# Predictions of a model fitted to DFT

When cubic Ca2AgSb (Fm-3m) is calculated with ML-r2SCAN+rVV10, the position of the reflectivity dip is 587 nm.
When trigonal BeTa3In2N2 (P3m1) is calculated with ML-DFT (r2SCAN), the position of the reflectivity dip is 609 nm.
We ran ML-DFT (r2SCAN) on rhombohedral BaRh2IrGa4 (R-3m) and found that its position of the reflectivity dip is 471 nm.
We ran ML-DFT (r2SCAN) on hexagonal Ti6CoBi2 (P-62m) and found that its position of the reflectivity dip is 511 nm.